Properties predicted by machine learning (not simulated directly)

| crystal | symmetry | case | method | remark | result |
|---|---|---|---|---|---|
| 1L-Bi2Se3 on a Td-WTe2 electrode | - | - | ML-r2SCAN+rVV10 | - | work per unit area to rigidly separate the interface 0.25 J m-2 |
| TlVF3 | #194 | - | ML-DFT-HSE06 | - | high-frequency dielectric constant 3.16 |
| Mo dissolved in Ti at 600 K | - | - | ML-DFT-r2SCAN | - | GB segregation free energy -0.41 eV |
| largely disordered Zn3Pt on amorphous SiO2 | - | - | ML-DFT-r2SCAN | a learned potential made the glass | unrelaxed Wad 0.43 J m-2 |
| Ba2TaNb4O9 | #123 | neutral O vacancy defect, oxygen chemical potential at its upper limit | ML-DFT-r2SCAN | - | formation energy E_f 6.22 eV |
| Ti5MnPt6 | #71 | - | ML-DFT-r2SCAN | - | Drude plasma energy ħΩ_p 3.53 eV |
| film of CoS2(100) on CdZnTe2(001) [zincblende (100)] | - | - | ML-r2SCAN+rVV10 with HSE06 band edges | this method failed a lab check | Ec − EF at the interface 1.15 eV |
| ZnO(0001) contacted by Hf2Si | - | - | ML-r2SCAN with HSE06 band edges | this method failed a lab check | Ec − EF at the interface -0.52 eV |
| K4Ga2O5 | #14 | - | ML-r2SCAN+U and HSE06 | - | static dielectric constant ε0 8.6 |
| AlSb0.1875As0.8125–In0.5625Al0.4375As0.9375P0.0625 heterointerface (substrate: InP(001)) | - | - | ML-HSE06 + SOC | this method failed a lab check | conduction band lineup (second layer measured from the first layer) -0.22 eV |
| Zr-ended CaZrO3(010)–Sc(0001) interface | - | - | ML-r2SCAN+rVV10 | this method failed a lab check | W_sep 2.27 J m-2 |
| LaS2Se2 | #12 | - | ML-r2SCAN+D4 | - | estimated energy gap 1.08 eV |